Neural-network predictions for known or invented materials (not calculations).

ML-DFT-r2SCAN gives ZrSb12O20 (space group I23) (remark: without LO-TO splitting) a highest Γ-point phonon frequency of 734 cm⁻¹. ML-r2SCAN+rVV10 predicts that C12H24B2F8GdK5O21 (space group R32) has an effective mass of holes of 20.5 m_0. ML-DFT-HSE06 gives GaYS3 (space group Cmc2_1) a high-frequency dielectric constant ε_∞ of 5.06. ML-DFT-r2SCAN gives a-Y0.63Zr0.22Ga0.1Hf0.05O1.635 (remark: a learned potential made the glass) a static dielectric constant of 19.4. ML-r2SCAN+rVV10 gives the (10-10) Co3MnMgSi surface (space group P6_3mc) a work function φ of 4.09 eV. ML-DFT-HSE06 predicts that Ti9HfAl10Tl8Cs2O40 (space group P-4) has a static dielectric constant of 13.1. ML-r2SCAN+rVV10 gives Cd (0001) on AlF3 (01−12) (rhombohedral trifluoride type) (remark: this method failed a lab check) a work of separation W_sep of 0.27 J m-2. ML-r2SCAN+rVV10 with HSE06 band edges predicts that P-6m2 WC(10-10) on Fm-3m BaS(100) (remark: this method failed a lab check) has a Schottky barrier height for electrons of 1.43 eV. an ML model of the study of adsorption in HSE06+D4 (starting from r2SCAN's structures) predicts that the (110) TaTiC2 surface (space group P4/mmm) has a H* adsorption energy ΔE_ads (hybrid DFT, HSE06+D4) of 0.05 eV. ML-DFT-r2SCAN gives Ga2NiIrCo2Mn2 (space group P-4m2) a formation enthalpy of -0.37 eV per atom. ML-r2SCAN+rVV10 with HSE06 band edges predicts that Fm-3m Ag(111) on Pnma YScO3(001) (remark: this method failed a lab check) has a Schottky barrier height for electrons of 3.44 eV. ML-r2SCAN+rVV10 predicts that a-Zn0.74Ga0.14In0.12O1.13 (remark: a learned potential made the glass) has an elastic modulus (E) of 94 GPa. ML-r2SCAN with HSE06 band edges predicts that a vanadium atom occupying a Sr lattice site in Zn2SrO3 (space group Immm) (remark: further charges may be stable) has a (0/+1) thermodynamic transition level above the valence band edge of 2.31 eV. ML-r2SCAN+rVV10 gives monolayer phosphorene on Rh(100) an energy per unit area to separate the interface into unrelaxed slabs of 4.76 J m-2. ML-DFT-r2SCAN predicts that a neutral vacancy on the Sn sublattice (VSn) in Sn4Y3 (space group Cmcm) (in the tin-rich limit) has an E_form of 1.21 eV. ML-DFT-HSE06 gives amorphous Si77Sr23 oxide (remark: a learned potential made the glass) a predicted E_g (with band tails) of 5.41 eV. ML-DFT-r2SCAN predicts that a film of TaZr on a-HfSiO4 (remark: a learned potential made the glass; this method failed a lab check) has a Φ_m,eff of 3.96 eV. ML-DFT-r2SCAN predicts that a film of BeSi3 on a-HfO2, interfacial oxygen 4.5 nm⁻² (remark: a learned potential made the glass; this method failed a lab check) has a Φ_m,eff of 3.69 eV. ML-HSE06 + spin-orbit coupling predicts that the interface of InGaAs (25% In) with In0.25Al0.75As0.375P0.625 grown on GaAs(001) (remark: this method failed a lab check) has a ΔE_v (In0.25Ga0.75As relative to In0.25Al0.75As0.375P0.625) of 0.77 eV. ML-DFT-r2SCAN gives Ga3Au2Ca2 (space group C2/m) a shear elastic modulus of 30.9 GPa. ML-DFT-r2SCAN predicts that Be2Y2SiO7 (space group P-42_1m) has a static dielectric constant of 11.2. ML-r2SCAN+rVV10 gives 2L-LiPS3 (remark: this method failed a lab check) an ideal work of separation of 0.204 J m-2. ML-r2SCAN+rVV10 with HSE06 band edges gives the fcc Au (100)/cubic InP (111)B interface (remark: this method failed a lab check) a Schottky barrier height for electrons of 0.54 eV. ML-DFT-r2SCAN gives the (100) Sn11C15 surface (space group P4/m) a surface formation energy of 0.50 J m-2.